# Output of a DFT surrogate (not first-principles results)

## Ge18H18CoBi4O6 in P-1
ML-r2SCAN+rVV10 shifted to the HSE06 gap results
threshold energy for direct absorption of 10 per micrometer: 2.33 eV

## C16H10O2S in P-1
ML-r2SCAN+rVV10 shifted to the HSE06 gap results
threshold energy for direct absorption of 10 per micrometer: 3.05 eV

## MnSc2S4 in Fd-3m
ML-r2SCAN shifted to the HSE06 gap results
threshold energy for direct absorption of 10 per micrometer: 3.34 eV

## RbHgRhCl6 in P312
ML-r2SCAN+rVV10 shifted to the HSE06 gap results
threshold energy for direct absorption of 10 per micrometer: 3.92 eV